RuZnCa (space group Imma, no. 74) by ML-DFT-r2SCAN => plasma energy ħω_p 4.41 eV
PdSnGe (space group P21/c) by ML-DFT-r2SCAN => plasma energy ħω_p 4.86 eV